A fitted model's guesses for real and hypothetical materials (not calculations):

We ran ML-r2SCAN+U on O8SiTiV2 (P1) and found that its electron DOS effective mass is 5.8 m₀.
We ran ML-r2SCAN+U on radium copper titanium oxide (Ra4CuTi2O10) (Cmce) and found that its electron DOS effective mass is 9.6 m₀.
When tin manganese bromide (SnMn3Br8) (R-3m) is calculated with ML-r2SCAN+U+rVV10, the electron DOS effective mass is 2.19 m₀.
When K2Am2Ta2Si2S13 (P-1) is calculated with ML-r2SCAN+rVV10, the electron DOS effective mass is 7.2 m₀.